Machine-learning estimates for possibly hypothetical materials.

FeSrGe2O6 (010) surface [C2/c], from the bulk band edges
functional: ML-r2SCAN+U
ionization energy: 4.89 eV

Ba2LiN [P42/nmc], pair of Ba_Li and Li_Ba antisite defects, charge: 0
functional: ML-DFT-r2SCAN
close anti-site pair energy: 1.80 eV

amorphous SiO2/HfO2 interface with 10.9×10¹⁴ cations per cm² (50% Ta, 50% V) added as an oxide layer
functional: ML-DFT-r2SCAN
remark: a learned potential made the glass; this method failed a lab check; the HfO2 is largely crystalline
gate threshold voltage shift: -0.288 V

Bi2Ti (150) surface [Cmcm]
functional: ML-r2SCAN+rVV10
vacuum work function: 4.24 eV

C2H12FAs6O3P [Cm]
functional: ML-r2SCAN+rVV10
valence-band hole effective mass: 2.43 m0

Sc2Se3 [Fddd], interstitial H, in the growth that favours it most
functional: ML-r2SCAN with HSE06 band edges
remark: further charges may be stable
formation energy with the Fermi level at midgap: 1.41 eV

In0.9375Ga0.0625As0.75P0.25/In0.5Al0.1875Ga0.3125As interface grown on InP(001)
functional: ML-HSE06 with spin–orbit coupling
remark: this method failed a lab check
valence band offset E_v(In0.9375Ga0.0625As0.75P0.25) − E_v(In0.5Al0.1875Ga0.3125As): 0.10 eV

ordered Sr0.75Ca0.25O [Cmmm], Cl on the O site (Cl_O), in the growth environment that most promotes this defect
functional: ML-r2SCAN with HSE06 band edges
remark: further charges may be stable
formation energy with the Fermi level at midgap: -0.10 eV

a-ZrO2 with a CrMn overlayer, with 2 interfacial O atoms per nm²
functional: ML-DFT-r2SCAN
remark: a learned potential made the glass; this method failed a lab check
effective work function: 4.19 eV

ZrGe2/SiGe (001) metal-semiconductor junction
functional: ML-DFT-r2SCAN
interfacial energy γ: 0.96 J m-2

Zn2Co2PtSeS5 [P1]
functional: ML-DFT-r2SCAN
ion-clamped dielectric constant (r²SCAN): 9.8

V2W3Nb2 [I4/mmm]
functional: ML-DFT-r2SCAN
shear elastic modulus: 64 GPa

Cr [Im-3m], dilute Ag solute
functional: ML-DFT-r2SCAN
E_sol relative to the pure solute element: 1.91 eV

MoLa2O6 [I41/acd], interstitial H atom (H_i), in the growth environment that most promotes this defect
functional: ML-r2SCAN with HSE06 band edges
remark: further charges may be stable
formation energy with the Fermi level at midgap: 0.35 eV

Zn4S3Se [P-43m], Se migration by the interstitial mechanism, path: the easiest
functional: ML-HSE06 on a learned potential's paths
diffusion barrier: 0.53 eV

amorphous Al85Sr15 oxide
functional: ML-r2SCAN+rVV10
remark: a learned potential made the glass
mass density: 3.32 g/cm³

SrLaAl3O7 [Cmm2], La and Sr on each other's sites, charge: 0
functional: ML-DFT-r2SCAN
close anti-site pair energy: 0.07 eV

Hg0.375Cd0.625S0.3125Se0.6875/InP0.1875Sb0.8125 interface grown on In0.3125Ga0.6875Sb(110)
functional: ML-HSE06 with spin–orbit coupling
remark: this method failed a lab check
valence band offset E_v(Hg0.375Cd0.625S0.3125Se0.6875) − E_v(InP0.1875Sb0.8125): -1.15 eV

SrZrO3/Sr0.5Pb0.5HfO3 interface grown on BaZr0.75Hf0.25O3(001)
functional: an ML model of a dielectric-dependent hybrid with spin–orbit coupling
remark: this method failed a lab check
conduction band offset E_c(Sr0.5Pb0.5HfO3) − E_c(SrZrO3): -0.31 eV

C12H16FeN2O8 [C2/m]
functional: ML-r2SCAN, quasi-harmonic to first order
r2SCAN-calculated average linear thermal expansivity at room temperature: 16.6 10⁻⁶/K

ZrC (100)–1L ZrS2 interface
functional: ML-r2SCAN+rVV10 with HSE06 band edges
remark: this method failed a lab check
electron injection barrier: 0.27 eV

GaNdBaO4 [P212121], Mg on the Ga site (Mg_Ga)
functional: ML-r2SCAN with HSE06 band edges
remark: further charges may be stable; 4f levels left out
charge-state transition level (0/-) referenced to the VBM: 1.13 eV

monolayer arsenene on Tl(0001)
functional: ML-r2SCAN+rVV10
energy per unit area to separate the interface into unrelaxed slabs: 0.48 J m-2

tetragonal PrOBr (001) on top of kesterite-type Cu2ZnSnS4 (001)
functional: ML-r2SCAN+rVV10 with HSE06 band edges
remark: 4f levels left out
valence band offset E_v(PrOBr) − E_v(Cu2ZnSnS4): -2.46 eV

MgCdSe2 [Pmn21]
functional: ML-r2SCAN+rVV10
valence-band hole effective mass: 0.98 m0

Ga3AlN4 [Cm], Mg on Ga's site
functional: ML-r2SCAN with HSE06 band edges
remark: further charges may be stable
charge-state transition level (0/-) referenced to the VBM: 0.52 eV

Sr7Ge3N2 [Pmmn]
functional: ML-DFT-HSE06
estimated E_g: 0.00 eV

Gd3Si5/AlGaN2 (10-10) metal-semiconductor junction
functional: ML-DFT-r2SCAN
interfacial energy γ: 0.59 J m-2

CoBi4O9 [P2/c]
functional: ML-r2SCAN+U
incompressibility: 99 GPa

glassy Al0.45La0.29Mg0.18Y0.08Ox
functional: ML-r2SCAN+rVV10
remark: a learned potential made the glass
mass density: 4.46 g/cm³

glassy SiNH (atomic ratio Si:N:H = 7:89:4, mass density 2.803 g cm⁻³)
functional: ML-r2SCAN+rVV10
remark: a learned potential made the glass
Young's modulus: 281 GPa

Zn6MnCu [P-6m2]
functional: ML-DFT-r2SCAN
formation energy: -0.05 eV per atom